Machine-learning estimates, not calculations

Crystal	Space group	Case	Method	Binding energy when E_F lies at the conduction band's bottom [eV]
polar orthorhombic HfO2	Pca21	nearest-neighbor pair of an extra, interstitial Be atom and Mg at a Hf site	estimated HSE06	-0.3